Estimates, from a fitted model

For each compound: ML-estimated forbidden gap [eV]; ML-estimated enthalpy of formation [eV per atom]; ML-estimated average atomic volume [Å³]
I₆SeSn₄ = 1.89, -0.46, 36
Cs2SnBr0.5Cl5.5 = 4.21, -1.78, 31
La0.15Ce0.85O1.9 = 3.20, -3.80, 13.8
Cr₂K₂O₁₁S₂ = 1.89, -1.95, 13.5
Tl0.99Rb0.01Cr5Se8 (space group C2/m) = 0.65, -0.70, 21
FeGa₂Te₄ = 0.99, -0.38, 29
BaNbS₆Sb = 1.88, -1.03, 26
Ga₂O₇Pt₂ = 2.17, -1.32, 10.3
AgSbSe₄Tl₂ = 0.95, -0.26, 27
GaInLi₂S₄ = 3.62, -1.16, 21
Ag₂EuSe₄Sn = 1.53, -0.80, 26
Zn0.84Cd0.16Te = 2.12, -0.58, 29
Si₃H₄C₄Br₄O₄ = 5.19, -1.00, 18.0
WS₁.₅Se₀.₅ = 1.95, -0.84, 18.3
Cs₃Sb₁.₄₇Bi₀.₅₃Cl₉ = 2.82, -1.59, 33
GeS₀.₆Se₀.₄ = 1.39, -0.33, 21
Al₀.₄₉Mn₀.₅₁N = 1.90, -0.99, 10.4
O₂YZn = 3.49, -2.87, 14.3
DyHO2 = 5.43, -2.90, 11.1
Br₂F₄K₂Pd (space group I4/mmm) = 1.92, -1.85, 20
AlKS₆Sn₂ = 2.67, -0.94, 26
Sn₀.₅Hf₀.₅S₂ = 1.85, -1.15, 23
Sn₀.₅₄Co₀.₄₆O₂ = 1.71, -1.50, 10.7
AsClCu₆S₅ = 1.55, -0.30, 17.6